| crystal | symmetry | method | remark | result |
|---|---|---|---|---|
| Lu(ClO4)3·3H2O | P-1 | ML-HSE06 | - | predicted band-gap energy 8.00 eV |
| Ru2P on AlGaN2(10-10) | - | ML-r2SCAN with HSE06 band edges | this method failed a lab check | Schottky barrier to the conduction band 1.81 eV |